1. Ba₄LaYb₃Zr₄Sc₄O₂₄ in No. 15: ML-r²SCAN+U shifted to the HSE06 gap refractive index along the c axis at 589 nm 1.94